# Estimates from a network trained on simulations for real and hypothetical materials (not simulated directly)

With ML-DFT (r2SCAN), we obtain for Al–Si–O–N glass (29.9 at.% Al, 12.2 at.% Si, 34.7 at.% O and 23.1 at.% N) (remark: a learned potential made the glass) a formation energy of -2.25 eV/atom.
Calculations on GeTeS glass (atomic ratio Ge:Te:S = 23:28:49) with ML-r2SCAN+D3 (remark: a learned potential made the glass) yield a formation energy of -0.13 eV/atom.
Calculations on Si–Al–Mg–O glass (17.7 at.% Si, 14.3 at.% Al, 5.6 at.% Mg and 62.4 at.% O) with ML-DFT (r2SCAN) (remark: a learned potential made the glass) yield a formation energy of -2.99 eV/atom.
With ML-r2SCAN+D3, we obtain for SiSe glass (atomic ratio Si:Se = 23:77) (remark: a learned potential made the glass) a formation energy of -0.25 eV/atom.
Calculations on Si–Y–Al–O–N glass (22.5 at.% Si, 9.7 at.% Y, 6.6 at.% Al, 44.7 at.% O and 16.5 at.% N) with ML-DFT (r2SCAN) (remark: a learned potential made the glass) yield a formation energy of -2.62 eV/atom.
With ML-DFT (r2SCAN), we obtain for Si–Sc–Al–O glass (22.7 at.% Si, 8.9 at.% Sc, 3.9 at.% Al and 64.5 at.% O) (remark: a learned potential made the glass) a formation energy of -3.10 eV/atom.
Calculations on amorphous Ta52Si38La10 oxide with ML-DFT (r2SCAN) (remark: a learned potential made the glass) yield a formation energy of -3.02 eV/atom.
With ML-DFT (r2SCAN), we obtain for Mg–Si–Ti–La–O glass (13.9 at.% Mg, 11.6 at.% Si, 9.3 at.% Ti, 3.9 at.% La and 61.4 at.% O) (remark: a learned potential made the glass) a formation energy of -3.08 eV/atom.
Calculations on Ti–La–Ta–O glass (21.5 at.% Ti, 10.4 at.% La, 2.8 at.% Ta and 65.4 at.% O) with ML-DFT (r2SCAN) (remark: a learned potential made the glass) yield a formation energy of -3.06 eV/atom.
With ML-r2SCAN+D3, we obtain for GaSiAsTeSe glass (atomic ratio Ga:Si:As:Te:Se = 19:9:23:14:35) (remark: a learned potential made the glass) a formation energy of -0.25 eV/atom.
Calculations on amorphous Ga4Si16S37Se43 with ML-r2SCAN+D3 (remark: a learned potential made the glass) yield a formation energy of -0.27 eV/atom.
With ML-DFT (r2SCAN), we obtain for Si–Ti–Y–O glass (20.6 at.% Si, 10.2 at.% Ti, 3 at.% Y and 66.2 at.% O) (remark: a learned potential made the glass) a formation energy of -3.03 eV/atom.
With ML-DFT (r2SCAN), we obtain for amorphous Si52La30Sc10Al8 oxide (remark: a learned potential made the glass) a formation energy of -3.28 eV/atom.
Calculations on GeAs glass (atomic ratio Ge:As = 78:22) with ML-r2SCAN+D3 (remark: a learned potential made the glass) yield a formation energy of -0.08 eV/atom.
With ML-DFT (r2SCAN), we obtain for Si–Al–Sc–O–N glass (16.4 at.% Si, 14.4 at.% Al, 9.2 at.% Sc, 43.1 at.% O and 16.8 at.% N) (remark: a learned potential made the glass) a formation energy of -2.59 eV/atom.
With ML-DFT (r2SCAN), we obtain for Si–Y–La–O glass (29.1 at.% Si, 4.1 at.% Y, 1 at.% La and 65.8 at.% O) (remark: a learned potential made the glass) a formation energy of -3.03 eV/atom.